These calculated values have been blurred a little, so none is exact

Formula & Space group & System & Theory & Remark & Result \\
\hline
wurtzite ZnO & - & Ag on Zn's site next to a vacancy of Zn & approximate HSE06 & - & binding energy for Ag_Zn(0) + v_Zn(-2) → Ag_Zn–v_Zn(-2) 0.69 eV \\
zinc-blende SiGe & F-43m & one P atom in place of a host Ge atom immediately neighbouring P at a site normally held by Ge, an ordered alloy & approximate HSE06 & P_Ge–P_Ge(0) can rearrange into a lower defect; P_Ge–P_Ge can rearrange into a lower defect & transition level below conduction band (+1/0) -0.09 eV \\
alpha-quartz SiO2 & - & single Cu interstitial as a nearest neighbour of N on the O sublattice & approximate HSE06 & - & binding energy (positive if they attract) (N_O(0) + Cu_i(+1) → N_O–Cu_i(+1)) 1.76 eV \\
monoclinic HfO2 & - & Zr_Hf-H_i complex & approximate HSE06 & - & neutral complex dissociation energy -0.05 eV \\
GeO2 & - & +3 state of La atom at an interstitial site, α-quartz & approximate HSE06 & - & long-range migration barrier (along [0 0 1]) 0.05 eV \\
bulk 2H-MoS2 & - & hydrogen interstitial & approximate HSE06 & - & ε(+1/0) measured down from the conduction band edge 0.78 eV \\
MgO & Fm-3m & Al_Mg-Li_Mg complex & approximate HSE06 & - & charge-conserving binding energy for Al_Mg(+1) + Li_Mg(-1) → Al_Mg–Li_Mg(0) 0.8 eV \\
Si2N2O & Cmc21 & boron in place of one silicon atom & approximate HSE06 & - & (0/-1) level measured from the valence band maximum 0.51 eV \\
tetragonal SrTiO3 & - & first-neighbour pair formed by the Mg_Ti substitutional defect and a single Al atom replacing Ti & approximate HSE06 & sensitive to the host's soft mode; the perfect host can distort, which the reference lacks & binding energy of the pair in charge state -3 -0.48 eV \\
ZrO2 & P21/c & Ge_int(0), monoclinic & approximate HSE06 & - & migration barrier (within the (1 0 0) plane) 2.81 eV \\
2H-AlN & - & Li_Al substitution next to Zn substituting for Al & approximate HSE06 & - & thermodynamic charge transition level (0/-1) from the valence band 1.11 eV \\
zinc-blende GaSb & - & Zn at a Ga site next to Zn in place of one Ga atom & approximate HSE06 & - & binding energy (positive if they attract) (between neutral defects) 0.26 eV \\